Predictions of a model fitted to DFT for known or invented materials.

When Sr3Ca2Y3Ge3Bi5 (space group #12) is calculated with ML-r²SCAN+rVV10, the Poisson ratio is 0.255.